monoclinic Co6NiInB4 (space group Pm, #6) by ML-DFT (r2SCAN) -> density 8.34 g/cm³
Y2SiO5 (space group Pnma) by ML-DFT (r2SCAN) -> density 4.75 g/cm³
Ca6NiHgO8 (space group P4/mbm) by ML-DFT (r2SCAN) -> density 4.98 g/cm³
orthorhombic La2Co3Ni2O10 (space group Cmc2_1, #36) by ML-DFT (r2SCAN) -> density 6.64 g/cm³
tetragonal CsBiGeS4 (space group I-42m, #121) by ML-r2SCAN+rVV10 -> density 4.37 g/cm³
monoclinic Sn6Te7Pd3Rh9 (space group P2/c, #13) by ML-r2SCAN+rVV10 -> density 9.6 g/cm³
tetragonal Gd2NbO5 (space group P4/n, #85) by ML-r2SCAN+rVV10 -> density 7.40 g/cm³
triclinic Zn9S4O2F6 (space group P1, #1) by ML-r2SCAN+rVV10 -> density 4.48 g/cm³